Rough figures, taken from calculations and perturbed at random.

With the approximate r2SCAN+rVV10 with HSE06 band edges functional, the band offset VBM(bottom layer) − VBM(top layer) for the 2D heterostructure WSSe/WS₂ (remark: this method failed a lab check: barrier for holes) works out to about -0.6 eV.
Q: What is the approximate r2SCAN+rVV10 with HSE06 band edges band offset VBM(bottom layer) − VBM(top layer) for the 2D heterostructure PdS₂/WSe₂ (remark: this method failed a lab check: barrier for holes)? A: 0.7 eV.
Property: band offset VBM(bottom layer) − VBM(top layer); system: MoTeSe on Mo0.25W0.75Se2 (remark: this method failed a lab check: barrier for holes); approximate r2SCAN+rVV10 with HSE06 band edges value: 0.12 eV.
For reference, the approximate r2SCAN+rVV10 with HSE06 band edges band offset VBM(bottom layer) − VBM(top layer) for the 2D heterostructure Mo₀.₇₅W₀.₂₅S₂/MoTe₂ (remark: this method failed a lab check: barrier for holes) is about 1.30 eV.
The approximate r2SCAN+rVV10 with HSE06 band edges functional places the band offset VBM(bottom layer) − VBM(top layer) for the 2D heterostructure CaFI/BiI₃ (remark: this method failed a lab check: barrier for holes) at 0.31 eV.
Approximate r2SCAN+rVV10 with HSE06 band edges band offset VBM(bottom layer) − VBM(top layer) for Mo0.75W0.25Se2 on WSTe (remark: this method failed a lab check: barrier for holes): about 0.15 eV.
Approximate r2SCAN+rVV10 with HSE06 band edges puts the band offset VBM(bottom layer) − VBM(top layer) for WSSe on MoTeS (remark: this method failed a lab check: barrier for holes) at about -1.24 eV.
What does approximate r2SCAN+rVV10 with HSE06 band edges give for the band offset VBM(bottom layer) − VBM(top layer) of the 2D heterostructure MoSSe/PtSSe (remark: this method failed a lab check: barrier for holes)? -0.58 eV.
